Properties predicted by machine learning

## Bi2 Mg2 Se5 (P-3m1)
ML-r²SCAN+rVV10 results
estimated minimum direct energy gap: 1.2 eV

## F5 Gd1 Hf7 O15 Si1 (P1)
ML-r²SCAN results
max. atomic moment: 7 μ_B

## Cs4 Ni1 P1 (P4/mcc)
ML-r²SCAN results
θD (from mean phonon frequency): 163 K

## Ca1 Co1 Ni3 Sc1 (P4/mmm)
ML-r²SCAN results
650 nm reflectance: 61 %